Estimated by a model fitted to DFT

ML-predicted r2SCAN+rVV10 gives Fm-3m Au(111) on Fm-3m CoSi2(110) a work of separation of 2.58 J/m^2.
ML-predicted r2SCAN+rVV10 predicts that ZrRh3(111) (Pm-3m)/SrMg2N2(0001) (P-3m1) (remark: this method failed a lab check: work of separation) has a work of separation of 1.86 J/m^2.
ML-predicted r2SCAN+rVV10 gives Fd-3m TiW(100) [bcc (100)] on I4/mmm WSi2(001) a work of separation of 5.42 J/m^2.
ML-predicted r2SCAN+rVV10 predicts that tin monoxide (001) (P4/nmm)/magnesium indium sulfide (100) (Fd-3m) has a work of separation of 0.29 J/m^2.